Machine-learning estimates, not calculations

Pm-3m CoAl(110) on P4/nmm SnO(001) by surrogate r²SCAN+rVV10 (remark: this method failed a lab check: work of separation) => work of separation per unit area 1.37 J m⁻²
Mg(0001) on NaTaO3(010) (orthorhombic perovskite structure) by surrogate r²SCAN+rVV10 (remark: this method failed a lab check: a work of adhesion's change between two substrates) => interface separation energy 0.65 J m⁻²
P63/m Nb3S4(10-10) on I-42d AgAlS2(101) by surrogate r²SCAN+rVV10 (remark: this method failed a lab check: work of separation) => work of separation per unit area 1.02 J m⁻²
film of hexagonal Be(10-10) on cubic YB12(111) by surrogate r²SCAN+rVV10 => work of separation per unit area 3.92 J m⁻²
film of body-centered tetragonal In(110) on fcc Al(110) by surrogate r²SCAN+rVV10 => work of separation per unit area 1.21 J m⁻²
film of fcc Co(111) on α-SnWO4(010) by surrogate r²SCAN+rVV10 (remark: this method failed a lab check: work of separation) => work of separation per unit area 0.99 J m⁻²
film of trigonal CaMg2N2(0001) on orthorhombic Li2PdO2(001) by surrogate r²SCAN+rVV10 => work of separation per unit area 0.93 J m⁻²
Hf(0001)/ZrO2-terminated BaZrO3(001) stack by surrogate r²SCAN+rVV10 (remark: this method failed a lab check: a work of adhesion's change between two substrates) => interface separation energy 1.78 J m⁻²
P63/mcm Ta5N6(10-10) on Cmce Bi2TeO6(010) by surrogate r²SCAN+rVV10 (remark: this method failed a lab check: work of separation) => work of separation per unit area 4.53 J m⁻²
film of hexagonal WN(10-10) on cubic Ge(100) by surrogate r²SCAN+rVV10 (remark: this method failed a lab check: work of separation) => work of separation per unit area 1.53 J m⁻²
Pm-3m Cu3Au(111) on P63/mmc ZrNi3(0001) by surrogate r²SCAN+rVV10 => work of separation per unit area 3.87 J m⁻²
film of rhombohedral PdCoO2(0001) on orthorhombic In4Se3(010) by surrogate r²SCAN+rVV10 (remark: this method failed a lab check: work of separation) => work of separation per unit area 1.48 J m⁻²